Surrogate-model predictions

α-quartz SiO2 in P3221, Re_Si-V_O complex | ML-HSE06 | binding energy of the complex formed via Re_Si(0) + v_O(0) → Re_Si–v_O(0): 1.27 eV
alpha-Al2O3 in R-3c, W at an Al site paired with interstitial O | ML-HSE06 | reaction energy gain for W_Al(0) + O_i(-2) → W_Al–O_i(-2): 1.09 eV
3C-SiC, Ga_Si-Sn_C complex | surrogate HSE06 | binding energy for E_F pinned at mid-gap: 0.32 eV
diamond cubic Si, Sn on Si's site next to interstitial Fe | ML-predicted HSE06 | binding energy (positive if they attract) (Fermi level at the conduction band's bottom): -0.01 eV
β-Si3N4 in P63/m, O atom at an interstitial site beside a Be atom occupying a Si site | ML-predicted HSE06 | binding energy (positive if they attract) (Be_Si(-1) + O_i(0) → Be_Si–O_i(-1)): 1.26 eV
HfZrO4 in Pc, complex of Ge at a site normally held by Hf and a single Ta atom replacing Hf at nearest-neighbour separation, an ordered alloy | ML-HSE06 | binding energy (positive if they attract) (Fermi level at mid-gap): 0.25 eV
rutile TiO2 in P42/mnm, interstitial Na atom and substitutional Mg on the Ti site on neighbouring sites | surrogate HSE06 | equilibrium binding energy at the host's own trapped hole's level: 0.24 eV
rock-salt MgO, Sn on the Mg sublattice and C at a site normally held by O on neighbouring sites | estimated HSE06 | charge-conserving binding energy for C_O(0) + Sn_Mg(+2) → C_O–Sn_Mg(+2): 1 eV
wurtzite ZnO, substitutional Si on the O site as a nearest neighbour of one N atom in an interstitial position | ML-HSE06 | binding energy associated with Si_O(+2) + N_i(+2) → Si_O–N_i(+4): 2.78 eV
ferroelectric orthorhombic HfO2, nearest-neighbor pair of an oxygen atom at an interstitial site and an iron interstitial | surrogate HSE06 | pair binding energy (Fe_i(+3) + O_i(0) → Fe_i–O_i(+3)): 0.29 eV
cubic Y2O3 in Ia-3, N on O's site next to Sr on Y's site | ML-predicted HSE06 | binding energy (positive if they attract) (Fermi level at mid-gap): -0.3 eV
monoclinic Ga2O3, first-neighbour pair formed by one C atom in place of a host O atom and Mn at an interstitial site | ML-estimated HSE06 | Fermi-level-dependent binding energy at mid-gap: -0.05 eV
fluorite CaF2, nearest-neighbor pair of a V_Ca vacancy and a Si_Ca substitution | ML-predicted HSE06 | energy lowering upon pairing, Si_Ca(+2) + v_Ca(-1) → Si_Ca–v_Ca(+1): 1.41 eV
m-ZrO2, nearest-neighbor pair of a C interstitial and Cl in place of one O atom | ML-HSE06 | binding energy for Cl_O(+1) + C_i(+4) → Cl_O–C_i(+5): -0.32 eV
bixbyite In2O3, Na on In's site next to P on O's site | estimated HSE06 | pair binding energy at total charge +4: 4.85 eV
cuprite (Cu2O), Ge_Cu substitution next to a H_i interstitial | ML-predicted HSE06 | fixed-charge binding energy (q = +2): -0.5 eV
diamond (C), nearest-neighbor pair of an oxygen interstitial and germanium in place of one carbon atom | surrogate HSE06 | binding energy evaluated at the conduction band's bottom: 0.66 eV
A-type La2O3, La on the O sublattice in the first coordination shell of one C atom in place of a host La atom | ML-HSE06 | binding energy of the pair in charge state +7: 1.54 eV
wurtzite AlN in P63mc, K on Al's site next to O on N's site | surrogate HSE06 | neutral complex dissociation energy: 5.7 eV
hafnon, HfSiO4, gallium at a silicon site paired with germanium substituting for silicon | surrogate HSE06 | association energy for Ga_Si(+1) + Ge_Si(+1) → Ga_Si–Ge_Si(+2): -0.09 eV
In0.5Ga0.5As, with In and Ga in alternate (001) planes (the real alloy is mostly random), Hf on Ga's site next to Ti on In's site | ML-HSE06 | complex binding energy for total charge +2: -0.22 eV
zinc-blende ZnS in F-43m, Te_S substitutional defect as a nearest neighbour of the Zn monovacancy | ML-HSE06 | binding energy (positive if they attract) (Te_S(0) + v_Zn(0) → Te_S–v_Zn(0)): 1.7 eV
quartz-type GeO2, complex of a P_O substitution and a Cr_i interstitial | ML-estimated HSE06 | charge-conserving binding energy for P_O(0) + Cr_i(+2) → P_O–Cr_i(+2): 1.17 eV
wurtzite GaN, 1NN complex of C occupying one Ga site with Mo substituting for Ga | surrogate HSE06 | charge-neutral pair binding energy: 0.87 eV
rhombohedral LaAlO3, Sn on Al's site next to interstitial Al | ML-estimated HSE06 | equilibrium binding energy at mid-gap: -0.5 eV
zinc-blende InP, single In vacancy immediately neighbouring Re substituting for In | surrogate HSE06 | fixed-charge binding energy for Re_In(+1) + v_In(-3) → Re_In–v_In(-2): 1.03 eV
bulk 2H-MoS2, one P atom in place of a host S atom next to the Li_Mo substitutional defect | ML-HSE06 | binding energy for E_F pinned at the conduction band's bottom: -0.79 eV
wurtzite BeO in P63mc, Re-on-Be substitution paired with one Na atom in place of a host Be atom at nearest-neighbour distance | ML-estimated HSE06 | binding energy (positive if they attract) (Fermi level at the valence band's top): 0.31 eV
germanium, interstitial nitrogen beside a Co_i interstitial | ML-estimated HSE06 | binding energy of the complex formed via Co_i(+1) + N_i(-1) → Co_i–N_i(0): 1.1 eV
ceria (CeO2) in Fm-3m, first-neighbour pair formed by the C_i defect and Mg at a site normally held by Ce | ML-predicted HSE06 | binding energy (positive if they attract) (Mg_Ce(-2) + C_i(0) → Mg_Ce–C_i(-2)): 1.16 eV